Neural-network predictions for known or invented materials

At the ML-r2SCAN meta-GGA level, CsZn4Sb3O12 (02-27) (R3) shows an E_surf of 1.0 J m-2.
According to ML-DFT (PBEsol), ScHfNiIr (110) (F-43m) has an E_surf of 1.7 J m-2.